Pmc21 AlGaN2(100) [wurtzite (11-20)] on R-3c CaCO3(10-11) was studied in ML-r2SCAN+rVV10 with HSE06 band edges, where its valence band offset E<sub>v</sub>(AlGaN<sub>2</sub>) − E<sub>v</sub>(CaCO<sub>3</sub>) equals 1.50 eV.
Within ML-HSE06 hybrid DFT, Si at the C position (Si<sub>C</sub>) in C7 Y4 (P2<sub>1</sub>/c) (remark: further charges may be stable) is found to have a (+/0) thermodynamic transition level above the valence band edge of 0.08 eV.